| Formula | Space group | Functional | Room-temperature resistivity [uOhm cm] |
|---|---|---|---|
| Ir7 Lu1 | No. 225 | ML-r²SCAN | 9.8 |
| Ir2 La6 Ni1 Rh1 | No. 44 | ML-PBEsol | 77 |
| Al2 Mo1 Tc1 | No. 123 | ML-PBEsol | 15.0 |
| Ga3 Ni2 Zn3 | No. 123 | ML-r²SCAN | 11.2 |
| Ca2 Pd1 Sn6 | No. 38 | ML-PBEsol + spin-orbit coupling | 32.7 |
| Ag1 Au1 Nd2 Pd2 | No. 189 | ML-PBEsol | 26.6 |
| Ce3 N4 Nb1 | No. 221 | ML-r²SCAN | 38.7 |
| Cu1 La1 Rh3 | No. 107 | ML-r²SCAN | 33.4 |
| Ga1 Hf3 In23 Zn7 Zr14 | No. 62 | ML-PBEsol + spin-orbit coupling | 53 |
| S8 Ta1 Ti3 | No. 166 | ML-r²SCAN | 91 |
| Au1 Cu2 Y2 | No. 65 | ML-r²SCAN | 27.7 |
| Cr4 Ga3 La12 Y6 Zn2 | No. 166 | ML-r²SCAN | 220 |
| Au1 P4 Sn5 | No. 139 | ML-PBEsol | 14.5 |
| Ni3 Sr1 | No. 221 | ML-PBEsol | 21.9 |
| Ni5 Pd1 Pt6 | No. 65 | ML-r²SCAN | 6.2 |
| Ca2 Cu1 In2 Na1 Pd2 Sn4 | No. 65 | ML-r²SCAN | 21.6 |